ZnWN2 [P63/mmc], Au on W's site by ML-r²SCAN with HSE06 band edges (remark: further charges may be stable) → transition level above valence band (+1/0) 0.0 eV
Bi2CaHfO6 [R3, rhombohedral], titanium substituting for hafnium (Ti_Hf) by ML-HSE06 (remark: further charges may be stable) → transition level above valence band (+1/0) 0.6 eV
PaSN [P21/c], S vacancy by ML-r²SCAN with HSE06 band edges (remark: further charges may be stable) → transition level above valence band (+1/0) 1.9 eV
elemental silicon [Fd-3m, cubic], hydrogen interstitial (H_i) by ML-DD-RSH-CAM (remark: further charges may be stable) → transition level above valence band (+1/0) 0.7 eV